Machine-learning estimates, not calculations

the hexagonal Dy (10-10)/TiSi2 (010) (Cmcm) interface was studied in ML-r2SCAN+rVV10, where its W_sep equals 3.39 J m⁻².